# Approximate values from a learned model for possibly hypothetical materials (not simulated directly)

Calculations on amorphous Ti62Zr25Te13 oxide with ML-r²SCAN+rVV10 (remark: a learned potential made the glass) yield a material density of 4.59 g cm⁻³.
With ML-r²SCAN, we obtain for amorphous Se69Ba31 (remark: a learned potential made the glass) a material density of 5.04 g cm⁻³.